Estimates for ideal, clean interfaces

crystal, functional, remark, result
P4/mmm FePd(001) on Cmcm Pd3Te2(010), ML-predicted r2SCAN+rVV10, -, separation work 3.1 J m⁻²
Pd(100) [Fm-3m]/Cu2CdGeSe4(001) [I-42m] stack, ML-predicted r2SCAN+rVV10, this method failed a lab check: work of separation, separation work 1.7 J m⁻²
Sm2O2S(01-11) [P-3m1]/InF3(01-12) [R-3c] stack, ML-predicted r2SCAN+rVV10, -, separation work 1.4 J m⁻²
Fd-3m YRh2(100) on Cmce Bi2TeO6(010), ML-predicted r2SCAN+rVV10, this method failed a lab check: work of separation, separation work 2.9 J m⁻²
Fm-3m Xe(111) on P-3m1 Ge2Sb2Te5(0001), ML-predicted r2SCAN+rVV10, -, separation work 0.2 J m⁻²
Fd-3m LiGa(110) on F-43m TbNiSb(100), ML-predicted r2SCAN+rVV10, this method failed a lab check: work of separation, separation work 1.7 J m⁻²
As2Se3(010) [P21/c]/RbYS2(10-14) [R-3m] stack, ML-predicted r2SCAN+rVV10, -, separation work 0.4 J m⁻²
CaS(100) [Fm-3m]/CuAlO2(01-12) [R-3m] stack, ML-predicted r2SCAN+rVV10, -, separation work 0.6 J m⁻²
Pbcn MgNb2O6(100) on R-3m RbLuO2(0001), ML-predicted r2SCAN+rVV10, -, separation work 0.9 J m⁻²
Co(100) [Fm-3m]/FeS2(100) [Pa-3] stack, ML-predicted r2SCAN+rVV10, this method failed a lab check: work of separation, separation work 2.5 J m⁻²
Al(001) in contact with GaPO4(01−12), ML-predicted r2SCAN+rVV10, this method failed a lab check: a work of adhesion's change between two substrates, ideal work of separation (W_sep) 1.2 J m⁻²
Li2S(111) [Fm-3m]/RuAl2(001) [Fddd] stack, ML-predicted r2SCAN+rVV10, -, separation work 0.6 J m⁻²
P63/mmc AgCoO2(0001) on P63/m Si3N4(10-10), ML-predicted r2SCAN+rVV10, -, separation work 1.8 J m⁻²
Pm-3m TmIn3(100) on Fm-3m Cu(100), ML-predicted r2SCAN+rVV10, -, separation work 2.5 J m⁻²
P-6m2 MoP(10-10) on P-3m1 TiSe2(0001), ML-predicted r2SCAN+rVV10, -, separation work 0.5 J m⁻²
SrHg(110) [Pm-3m]/Li(110) [Im-3m] stack, ML-predicted r2SCAN+rVV10, -, separation work 1 J m⁻²
P42/mnm V8N(100) on Im-3m Cr(110), ML-predicted r2SCAN+rVV10, -, separation work 5.1 J m⁻²
P63/mmc Tc(0001) on I-43d Cu15Si4(110), ML-predicted r2SCAN+rVV10, -, separation work 3.8 J m⁻²
NdZn(100) [Pm-3m]/CsF(100) [Fm-3m] stack, ML-predicted r2SCAN+rVV10, this method failed a lab check: work of separation, separation work 0.6 J m⁻²
Cmcm NbB(111) on P63/mmc Mg(10-11), ML-predicted r2SCAN+rVV10, -, separation work 2.5 J m⁻²
Sr(0001) [P63/mmc]/Sc3InN(111) [Pm-3m] stack, ML-predicted r2SCAN+rVV10, -, separation work 1.7 J m⁻²
P42/mnm TiO2(100) on F-43m LuNiSb(110), ML-predicted r2SCAN+rVV10, -, separation work 1.6 J m⁻²
Pm-3m Ba3SnO(110) on Fm-3m Co2MnAl(110), ML-predicted r2SCAN+rVV10, -, separation work 1.3 J m⁻²
P21/m ZrS3(001) on F-43m ZnTe(100), ML-predicted r2SCAN+rVV10, -, separation work 0.2 J m⁻²